Predictions of a model fitted to DFT for materials that may not exist (not simulated directly).

ML-r²SCAN+rVV10 with HSE06 band edges run on Fm-3m Cu(100) on P-43m Cu3TaSe4(100) (remark: this method failed a lab check) finished: hole barrier = 1.58 eV